A fitted model's guesses:

With ML-r2SCAN, we obtain for BaMgSn4Bi4 in P-3m1 a R at λ = 650 nm of 59.9 %.

With ML-r2SCAN, we obtain for the Au-Ga-Bi compound Au<sub>2</sub>Ga<sub>2</sub>Bi in #12 an interband imaginary permittivity ε″ at 2 eV of 25.6.

Calculations on Pa4CuS3 in Cmmm with ML-HSE06 yield an average volume per atom of 21.1 Å³/atom.

Calculations on cadmium selenide (CdSe) in #223 with ML-r2SCAN+rVV10 yield a density of states effective mass of holes of 1.79 m_0.